Estimates, from a fitted model

For each compound: ML-estimated band-gap energy [electron-volts]; ML-estimated tensile modulus [GPa]; ML-estimated high-frequency dielectric constant; ML-estimated relative permittivity; ML-estimated thermal conductivity [W/(cm K)]
CdAg3H5: 2.4 46.9 6.3 14.3 0.044
Hg3Se0.06S1.94I2: 2.2 23.5 5.9 15.0 0.0032
Yb(BiS2)2: 0.9 58 10.5 42.8 0.008
LiNb3(TmO3)4: 1.9 185 4.64 18.4 0.018
Gd2H6Se3O12: 5.3 58 3.30 8.6 0.016
Sr0.8Ba0.2Ca2N2: 2.2 85 5.4 20.9 0.021
Eu2SiSe4: 1.9 50 6.0 11.1 0.011
Sr2AlBiS5: 2.3 62 5.9 23.9 0.0072
Nb(NH3)3F5: 5.1 30.3 2.37 4.89 0.014
KEuZrS4: 1.5 47.9 6.0 14.3 0.015
Rb2SnP2Se6: 2.0 21.7 5.8 12.8 0.0062
CaGa0.9Al0.1SbO5: 4.3 146 3.37 15.6 0.037
KLa0.02Nd0.98S2: 3.6 66 4.61 11.3 0.028
Ho2Te0.85Se0.15O2: 2.1 110 6.1 18.6 0.029
Bi2Se2.08Te0.92 (R-3m): 0.24 52 25.9 103 0.010
InCu0.2625Ag1.4875Sb5.75Se11: 0.9 36.7 14.4 55 0.0058
Rb3Nb2InS11: 2.1 27.3 4.86 9.0 0.009
Sc(GaS2)3: 2.6 66 5.7 11.3 0.018
Sr(BiS2)2: 1.2 55 10.2 54 0.0080
Ag1.99S0.01Te0.99: 0.06 40.3 14.1 21.2 0.0033
TaCd2N3: 1.9 122 6.9 21.2 0.050
Fe0.2Zn0.8SnAs2: 0.69 80 16.9 20.5 0.022
CdIn4Sr2S9 (C2/m): 2.5 61 5.9 14.3 0.011
ZnIn2Te0.05Se3.95: 1.8 51 6.7 10.5 0.025